Neural-network predictions for real and hypothetical materials (not calculations):

ML-r2SCAN with HSE06's shift run on a-Si0.78W0.16Zn0.06O2.1 (remark: a learned potential made the glass; this method failed a lab check) finished: estimated optical band gap (Tauc) = 4.8 eV
ML-r2SCAN with HSE06's shift run on a-Y0.76Ta0.15Si0.09O1.695 (remark: a learned potential made the glass; this method failed a lab check) finished: estimated optical band gap (Tauc) = 5.2 eV
ML-r2SCAN with HSE06's shift run on amorphous Si53B47 oxide (remark: a learned potential made the glass; this method failed a lab check) finished: estimated optical band gap (Tauc) = 8.2 eV
ML-r2SCAN with HSE06's shift run on a-P14Se41Si26Te19 (remark: a learned potential made the glass; this method failed a lab check) finished: estimated optical band gap (Tauc) = 1.5 eV